Estimated by a model fitted to DFT

Within ML-predicted HSE06, Ca on Hf's site next to Y on Hf's site in Hf0.5Zr0.5O2 in hafnia's polar orthorhombic form, with Hf and Zr in alternate (001) planes (remark: shallow levels aren't counted) is found to have a 0/-1 thermodynamic level (from VBM) of 0.91 eV.

Within ML-estimated HSE06, the C_F-Si_F pair in fluorite CaF2 (remark: shallow levels aren't counted) is found to have a -2/-3 charge-state transition energy above the VBM of 8.03 eV.